# Predictions of a model fitted to DFT for real and hypothetical materials

ML-r2SCAN meta-GGA run on LiRaSb [Pnma] finished: r2SCAN high-frequency relative permittivity = 9
ML-HSE06 hybrid DFT run on O32WZr15 [Ibam] finished: electronic dielectric constant = 4.8
ML-HSE06 hybrid DFT run on BeSe4Zn3 [P-43m] finished: electronic dielectric constant = 5.9
ML-HSE06 hybrid DFT run on C2H8Co3O10S2 [P21/c] finished: electronic dielectric constant = 2.7
ML-HSE06 hybrid DFT run on B2BaN4O4Si3 [Cmc21] finished: electronic dielectric constant = 3.1
ML-HSE06, on the structure from r2SCAN+U run on Pb3IBrO2 [P6322] finished: HSE06 electronic dielectric constant = 5.5
ML-r2SCAN and r2SCAN+rVV10 run on AsF14SbSr2 [Cc] finished: electronic dielectric constant = 2.1
ML-r2SCAN and r2SCAN+rVV10 run on Ga3AsTe3 [Pmn21] finished: electronic dielectric constant = 11
ML-r2SCAN and HSE06 run on BaCuO3Sr [C2/m] finished: electronic dielectric constant = 4.4
ML-r2SCAN+U and HSE06 run on Li7Mn11O40Ra3Rh7 [R3m] finished: electronic dielectric constant = 5.9
ML-r2SCAN+U and HSE06 run on O6Os2Re [P42/mnm] finished: electronic dielectric constant = 11
ML-r2SCAN+U and HSE06 run on La3Ti6Bi5O22 [P21] finished: electronic dielectric constant = 6.0
ML-r2SCAN meta-GGA run on Ba4MgO30Ta10 [Imm2] finished: electronic dielectric constant = 4.7
ML-HSE06 hybrid DFT run on Ac3As5Te3 [C2/c] finished: electronic dielectric constant = 12
ML-r2SCAN and HSE06 run on AlCu4F15Mg2 [P1] finished: electronic dielectric constant = 2.2
ML-r2SCAN meta-GGA run on LuO8PSZn [I-4m2] finished: r2SCAN high-frequency relative permittivity = 3.0
ML-r2SCAN meta-GGA run on BaAlBO4 [P-1] finished: electronic dielectric constant = 2.9
ML-r2SCAN and r2SCAN+rVV10 run on AsCaHgPSr [Cmc21] finished: electronic dielectric constant = 10
ML-r2SCAN meta-GGA run on BaCdLuPSe2 [Cmcm] finished: r2SCAN high-frequency relative permittivity = 7.3
ML-HSE06 hybrid DFT run on CCa2Mg2N4 [P63/mmc] finished: electronic dielectric constant = 4.0
ML-r2SCAN+U and HSE06 run on B4Fe3O12Tl [R32] finished: electronic dielectric constant = 4.3
ML-PBEsol+U, on the structure from r2SCAN+rVV10 run on LiFeSe2 [I-42d] finished: electronic dielectric constant = 7.9
ML-HSE06 hybrid DFT run on LiFe3(SeO4)2(OH)6 [R-3m] finished: electronic dielectric constant = 3.4
ML-r2SCAN and r2SCAN+rVV10 run on La3Na2P15Si4 [P1] finished: electronic dielectric constant = 9
ML-HSE06 hybrid DFT run on CuInO6Te [P-1] finished: electronic dielectric constant = 4.9
ML-HSE06 hybrid DFT run on Ba6Zn3Sb2W4O24 [P2] finished: electronic dielectric constant = 4.3
ML-HSE06 hybrid DFT run on IrScTe [P213] finished: electronic dielectric constant = 16
ML-r2SCAN meta-GGA run on Sr9Ag2Ba4O14 [C2/m] finished: r2SCAN high-frequency relative permittivity = 3.9
ML-r2SCAN+U and HSE06 run on F5FeSr [Immm] finished: electronic dielectric constant = 2.2
ML-r2SCAN meta-GGA run on Hf2Al5CuSb4Se5 [Cc] finished: electronic dielectric constant = 10
ML-B3LYP run on AuBa3O7Sb [P-1] finished: electronic dielectric constant = 3.9
ML-r2SCAN+U and HSE06 run on CoMnO6Ti2 [R3] finished: electronic dielectric constant = 5.5